Crystal, Space group, Functional, Estimated bandgap [eV]
HgFr2Cl2F2, No. 139, ML-r2SCAN+rVV10, 2.77